A fitted model's guesses for materials that may not exist

## CaRh<sub>2</sub>Bi (space group Fm-3m, #225), (111)-oriented surface
an ML model of the study of adsorption in HSE06+D4 (starting from r²SCAN's structures) results
energy change on hydrogen adsorption using the HSE06 hybrid functional with Grimme's D4 dispersion: -0.88 eV

## CaGa3Si2Pd2Rh3 (space group I4/mmm), (112) surface
ML-r2SCAN meta-GGA results
H adsorption energy (r2SCAN): -0.51 eV

## Lu2Pd2In (space group P4/mbm), (110) surface
an ML model of the study of adsorption in HSE06+D4 (starting from r²SCAN's structures) results
energy change on fluorine adsorption using the HSE06 hybrid functional with Grimme's D4 dispersion: -2.60 eV

## CaZnTi (space group Pnma, #62), (101)-oriented surface
ML-BEEF-vdW, on RPBE's structures results
E<sub>ads</sub> of CO (BEEF-vdW): -2.13 eV

## Ga<sub>7</sub>YO<sub>12</sub> (space group R-3, #148), (21-31)-oriented surface
an ML model of the study of adsorption in HSE06+D4 (starting from r²SCAN's structures) results
energy change on hydrogen adsorption using the HSE06 hybrid functional with Grimme's D4 dispersion: -0.43 eV

## Ta<sub>3</sub>Ru (space group Pm-3n, #223), (211)-oriented surface
ML-RPBE results
RPBE-calculated adsorption energy E<sub>ads</sub> for OH: -1.84 eV

## WFePd (space group P4<sub>3</sub>32, #212), (100)-oriented surface
an ML model of the study of adsorption in HSE06 (starting from r²SCAN's structures) results
hybrid-DFT (HSE06) adsorption energy for *S: -2.71 eV

## Ni<sub>3</sub>(AlO<sub>3</sub>)<sub>2</sub> (space group Pnnm, #58), (101)-oriented surface
ML-RPBE results
energy of oxygen adsorption with the revised Perdew–Burke–Ernzerhof (RPBE) functional: 2.31 eV

## PtSn<sub>2</sub> (space group P-3m1, #164), (0001)-oriented surface
ML-r2SCAN meta-GGA results
O adsorption energy (r2SCAN): 1.02 eV

## AgHg<sub>2</sub>AlS<sub>4</sub> (space group I-42m, #121), (001)-oriented surface
ML-RPBE results
energy of nitrogen adsorption with the revised Perdew–Burke–Ernzerhof (RPBE) functional: 2.49 eV

## NiIrP<sub>2</sub> (space group Pmc2<sub>1</sub>, #26), (110)-oriented surface
ML-r2SCAN meta-GGA results
NH<sub>3</sub> adsorption energy (r2SCAN): -1.01 eV

## CoCu (space group R-3m, #166), (0001)-oriented surface
an ML model of the study of adsorption in HSE06 (starting from r²SCAN's structures) results
hybrid-DFT (HSE06) adsorption energy for *H: -0.31 eV

## BaAuAs<sub>2</sub> (space group Cmcm, #63), (112)-oriented surface
ML-RPBE results
energy of nitrogen adsorption with the revised Perdew–Burke–Ernzerhof (RPBE) functional: 1.11 eV

## MgAl<sub>3</sub>Si<sub>5</sub> (space group P-43m, #215), (111)-oriented surface
ML-RPBE results
energy of hydrogen adsorption with the revised Perdew–Burke–Ernzerhof (RPBE) functional: -0.40 eV

## Zr<sub>5</sub>Al<sub>2</sub>SiN (space group C2/m, #12), (201)-oriented surface
ML-RPBE results
energy of hydrogen adsorption with the revised Perdew–Burke–Ernzerhof (RPBE) functional: -1.07 eV

## MgAl<sub>2</sub>Sn<sub>2</sub> (space group P-3m1, #164), (0001)-oriented surface
ML-RPBE results
energy of nitrogen adsorption with the revised Perdew–Burke–Ernzerhof (RPBE) functional: -0.02 eV

## Mn2FeRuO6 (space group Ibca), (011) surface
ML-BEEF-vdW, on RPBE's structures results
H adsorption energy (BEEF-vdW): -0.67 eV

## trigonal BaNiO2 (space group #152), (01-12) surface plane
an ML model of the study of adsorption in HSE06+D4 (starting from r²SCAN's structures) results
energy change on hydrogen adsorption using the HSE06 hybrid functional with Grimme's D4 dispersion: -0.94 eV

## C<sub>12</sub>H<sub>12</sub>N<sub>4</sub> (space group C2/c, #15), (110)-oriented surface
ML-RPBE results
energy of hydrogen adsorption with the revised Perdew–Burke–Ernzerhof (RPBE) functional: 0.83 eV

## CaSc<sub>3</sub>TlPd<sub>3</sub>Ru (space group P-1, #2), (1-10)-oriented surface
ML-RPBE results
RPBE-calculated adsorption energy E<sub>ads</sub> for OH: -1.64 eV

## ThFe2Ge2 (space group I4/mmm), (211) surface
ML-RPBE results
energy of hydrogen adsorption with the revised Perdew–Burke–Ernzerhof (RPBE) functional: -0.08 eV

## Y(OH)3 (space group P63/m), (12-30) surface
ML-r2SCAN meta-GGA results
OH adsorption energy (r2SCAN): 1.52 eV

## AlSn<sub>2</sub>Bi (space group P-1, #2), (001)-oriented surface
ML-RPBE results
energy of hydrogen adsorption with the revised Perdew–Burke–Ernzerhof (RPBE) functional: 0.38 eV

## CoNi<sub>7</sub>Si<sub>8</sub> (space group P-1, #2), (-111)-oriented surface
an ML model of the study of adsorption in HSE06 (starting from r²SCAN's structures) results
hybrid-DFT (HSE06) adsorption energy for *H: -0.55 eV

## Ni<sub>5</sub>Mg<sub>2</sub>Si (space group I4/mmm, #139), (114)-oriented surface
ML-r2SCAN meta-GGA results
H adsorption energy (r2SCAN): -0.99 eV

## Zr<sub>5</sub>SbAs<sub>2</sub> (space group I4/mcm, #140), (001)-oriented surface
an ML model of the study of adsorption in HSE06 (starting from r²SCAN's structures) results
hybrid-DFT (HSE06) adsorption energy for *O: -3.29 eV

## Mg<sub>4</sub>Te<sub>6</sub>Mo<sub>6</sub>Pt<sub>2</sub>C<sub>9</sub> (space group C2/m, #12), (010)-oriented surface
an ML model of the study of adsorption in HSE06+D4 (starting from r²SCAN's structures) results
energy change on carbon adsorption using the HSE06 hybrid functional with Grimme's D4 dispersion: 3.54 eV

## monoclinic RbK2SnSb3 (space group #8), (11-1) surface plane
ML-BEEF-vdW, on RPBE's structures results
E<sub>ads</sub> of OOH (BEEF-vdW): 2.78 eV

## NZn (space group P4/mmm, #123), (110)-oriented surface
ML-RPBE results
energy of carbon adsorption with the revised Perdew–Burke–Ernzerhof (RPBE) functional: 3.41 eV

## Sc<sub>2</sub>Ta<sub>5</sub>N<sub>8</sub> (space group P2/c, #13), (001)-oriented surface
an ML model of the study of adsorption in HSE06 (starting from r²SCAN's structures) results
hybrid-DFT (HSE06) adsorption energy for *S: -1.23 eV

## YbCuAs<sub>2</sub> (space group I4mm, #107), (105)-oriented surface
ML-r2SCAN meta-GGA results
H adsorption energy (r2SCAN): -0.30 eV

## Pt<sub>2</sub>Au<sub>2</sub>Be (space group P6<sub>3</sub>/mmc, #194), (0001)-oriented surface
ML-r2SCAN meta-GGA results
H adsorption energy (r2SCAN): -0.06 eV